A fitted model's guesses for possibly hypothetical materials (not calculations):

Q: What does ML-r²SCAN and r²SCAN+rVV10 give for MnRe<sub>2</sub>S<sub>4</sub>Te<sub>2</sub> (space group P-1)?
A: The ε(0) is 14.7.

Task: estimate the ML-GGA-PBEsol result for O<sub>6</sub>TmUY (space group P-42m).
Answer: ε(0) 24.1

Task: estimate the ML-r²SCAN and r²SCAN+rVV10 result for BaAg2ZrSe3S (space group P1).
Answer: ε(0) 13.8

Task: estimate the ML-r²SCAN+U result for Al<sub>2</sub>Ba<sub>10</sub>Mg<sub>2</sub>Mo<sub>3</sub>O<sub>30</sub>OsTa<sub>2</sub> (space group Immm).
Answer: ε(0) 34.0

Task: estimate the ML-r²SCAN result for InS<sub>6</sub>Y<sub>3</sub> (space group I-4c2).
Answer: ε(0) 16.5

Q: What does ML-r²SCAN+U and HSE06 give for F<sub>2</sub>Hg<sub>2</sub>O<sub>3</sub>Se (space group Pnma)?
A: The ε(0) is 10.1.

Q: What does ML-r²SCAN+U and HSE06 give for Li2Fe(MoO4)2 (space group P21/c)?
A: The ε(0) is 8.0.

Q: What does ML-r²SCAN+U and HSE06 give for Ti3Al8CuPb3O22 (space group R32)?
A: The ε(0) is 25.2.

Q: What does ML-r²SCAN give for BF<sub>11</sub>Hf<sub>2</sub> (space group Ibam)?
A: The ε(0) is 6.41.

Q: What does ML-r²SCAN+U and HSE06 give for B<sub>6</sub>Ca<sub>6</sub>CrInO<sub>18</sub> (space group R-3)?
A: The ε(0) is 10.1.

Task: estimate the ML-r²SCAN and r²SCAN+rVV10 result for Br<sub>7</sub>ClSe<sub>8</sub>U<sub>4</sub> (space group I-4).
Answer: ε(0) 10.2

Q: What does ML-r²SCAN and r²SCAN+rVV10 give for Nb<sub>2</sub>PRbS<sub>10</sub> (space group Pc)?
A: The ε(0) is 8.1.

Task: estimate the ML-GGA-PBEsol result for GeHfO<sub>4</sub> (space group I4<sub>1</sub>/amd).
Answer: ε(0) 14.0

Task: estimate the ML-r²SCAN result for Bi<sub>3</sub>LaO<sub>12</sub>Sc<sub>4</sub> (space group Pm).
Answer: ε(0) 41.8

Task: estimate the ML-r²SCAN and r²SCAN+rVV10 result for HSe<sub>2</sub>Ta (space group R3m).
Answer: ε(0) 12.6

Task: estimate the ML-PBEsol+U result for FeHf<sub>2</sub>O<sub>5</sub> (space group Cmcm).
Answer: ε(0) 14.5